Crystal  Space group  Theory  CB spin splitting [meV]
P₈H₁₂FeK₂N₁₂  R-3, #148  ML-r2SCAN + spin-orbit coupling  0.0
ZnTlBeRb₂CsBr₈  R-3m, #166  ML-r2SCAN + spin-orbit coupling  0.0